{"compound": "TlScS2", "space_group": "R-3m, rhombohedral", "method": "ML-r2SCAN+rVV10 and HSE06", "ε_∞": 7.56}